Estimates, from a fitted model

Importantly, the ML-estimated fundamental band gap of Ag3As0.41Sb0.59Se3 is 2.00 eV.